Within ML-r²SCAN+rVV10, Si0.54Al0.28Mg0.18O1.68 glass (remark: a learned potential made the glass) is found to have an energy of formation ΔEf of -3.03 eV/atom. Ga4Ru5Pd in I4/mmm, no. 139 was studied in ML-r²SCAN, where its shear modulus of elasticity equals 96 GPa. Migration of the O vacancy in CuLaMn2O6 in P4/mmm, no. 123 (path: the easiest) was studied in ML-r²SCAN+U on a learned potential's paths, where its migration barrier equals 0.76 eV. Within ML-HSE, a Na2PdS3(100) slab in P2_1/c, no. 14 (from the bulk band edges) is found to have a VBM depth below vacuum of 5.03 eV. Within ML-r²SCAN with HSE06 band edges, interstitial Sc in Ga3ScO6 in R-3 (in the growth that favours it most) (remark: further charges may be stable) is found to have a defect formation energy at mid-gap of 1.90 eV. 1L MoS2/Cr(100) was studied in ML-r²SCAN+rVV10 with HSE06 band edges (remark: this method failed a lab check), where its n-SBH equals 0.99 eV. Ce3AsS5Cl2 in Cc, no. 9 was studied in ML-r²SCAN, where its hole effective mass equals 38 mₑ. Within ML-r²SCAN+rVV10, La15Te20I2Br3 in P-1, no. 2 is found to have a hole effective mass of 1.44 mₑ.